These calculated values have been blurred a little, so none is exact.

The approximate r2SCAN+rVV10 with HSE06 band edges functional places the valence offset (film less substrate) for a monoclinic Ga2O3 (100)/InGaP2 (100) [zincblende (110)] heterostructure at about -1.7 eV.
Based on approximate r²SCAN, the vacancy formation energy for the Mg–vacancy pair moving on the Pt sublattice in fcc platinum is estimated at about 0.33 eV.
In the case of a TiO2 (100) (P42/mnm)/BaZrO3 (100) heterostructure, the conduction offset (film less substrate) from approximate r2SCAN+rVV10 with HSE06 band edges is about -1.29 eV.
If you need the top of the highest hop in which the guest moves for the Bi–vacancy pair moving on the Si sublattice in 4H-silicon carbide (q=+1, unpaired electrons: 2), approximate r²SCAN gives about 5.1 eV.
Note that the approximate r²SCAN segregation energy (from the interior of GaAs) for substitutional Sb on the As site at the Al0.5Ga0.5As/GaAs(001) interface (0.78 × 10¹⁴ atoms per square centimeter) is 0.0 eV.
Going by approximate r²SCAN, the segregation energy (from the interior of Ge) for an interstitial oxygen impurity at the film-substrate interface of Si0.5Ge0.5 on Ge(001) (1.55 × 10¹⁴ atoms per square centimeter) (remark: the alloy is an ordered stand-in) should be -1.79 eV.
Modelling a nearest-neighbor Ga_Sn–K_Sn pair in alpha-tin monoxide with approximate HSE, one finds that the binding energy (positive if they attract) (between neutral defects) is 1.15 eV.
Within approximate HSE, the transition level above valence band (+2/+1) for C on Al's site next to interstitial O in α-Al2O3 (R-3c) comes to about 1.64 eV.
What does approximate r²SCAN give for the metastable transition level above valence band (-1/-2) of N on O's site next to P on Si's site in α-quartz SiO2 (P3221) (remark: the host may rearrange around N_O–P_Si(-2))? 5.25 eV.
As for a nearest-neighbor In_Ga–N_As pair in zinc-blende gallium arsenide (#216), the binding energy (positive if they attract) (between neutral defects) with approximate HSE comes out at -0.20 eV.
Going by approximate r²SCAN, the energy relative to the main interface site (as an interstitial, in the interior of Si0.75Ge0.25) for Cu as an interstitial at the interface of Si0.75Ge0.25 on Si(001) (1.69×10¹⁴ per cm²) (remark: the alloy is an ordered stand-in) should be 0.08 eV.
Our approximate r²SCAN estimate of the segregation energy (from the interior of In0.25Ga0.75N) for S in place of N at the interface of In0.25Ga0.75N on GaN(0001) (2.85×10¹⁴ per cm²) is -0.1 eV.
Property: transition level below conduction band (+2/0); system: C on N's site next to a vacancy of N in wurtzite GaN (P63mc); approximate HSE value: about 2.06 eV.
In the approximate r2SCAN+rVV10 with HSE06 band edges description of a hexagonal C (0001) contact on TbN (100) (remark: this method failed a lab check: a barrier's change between two metals on one substrate; 4f levels left out), the electron barrier is 0.49 eV.
For N in place of Ge or Si at the interface of Ge on Si(110) (1.59×10¹⁴ per cm²) (remark: another sort of site lies lower), the partition energy (inside Ge less inside Si) expected from approximate r²SCAN is about 0.35 eV.
Using approximate r²SCAN, we find that the partition energy (inside In0.5Ga0.5As less inside InP) for Be in place of Ga or In at the interface of In0.5Ga0.5As on InP(001) (1.43×10¹⁴ per cm²) is about -0.30 eV.
For C on N's site next to Ca on Ga's site in wurtzite GaN (P63mc), the approximate r²SCAN lowest energy found relative to the nearest pair (charge -2, 3.23 Å apart) is about -1.06 eV.
